Predictions of a model fitted to DFT

- orthorhombic Rh₃Sn (space group Pmmn): ML-r²SCAN maximum plasma energy ħω_p 4.19 eV
- hexagonal Mg₂Pt₃Ge (space group P6₃/mmc): ML-r²SCAN maximum plasma energy ħω_p 5.30 eV
- tetragonal Ba₂Pt₆GeAs (space group P4/mmm): ML-r²SCAN maximum plasma energy ħω_p 4.03 eV
- trigonal Fe₈Co₃Ir₁₀Pd₂ (space group P3̄c1): ML-r²SCAN maximum plasma energy ħω_p 4.27 eV
- CaAl9In2 (space group R-3m): ML-r²SCAN maximum plasma energy ħω_p 7.06 eV
- GePdAg2 (space group Cmcm): ML-r²SCAN maximum plasma energy ħω_p 5.76 eV
- hexagonal Ca₂NiCuAs₂ (space group P6̄m2): ML-r²SCAN maximum plasma energy ħω_p 4.19 eV
- monoclinic CoSn₆Zn₂ (space group C2/m): ML-r²SCAN maximum plasma energy ħω_p 4.72 eV
- trigonal Ni₉RuCu₂ (space group P3̄m1): ML-r²SCAN maximum plasma energy ħω_p 4.89 eV
- monoclinic Ti₈CrSi₂ (space group C2/m): ML-r²SCAN maximum plasma energy ħω_p 1.85 eV
- orthorhombic SnI₃Br₄ (space group Amm2): ML-r²SCAN+rVV10 maximum plasma energy ħω_p 4.59 eV
- monoclinic Ta₂RuSe₆ (space group C2/m): ML-r²SCAN+rVV10 maximum plasma energy ħω_p 2.62 eV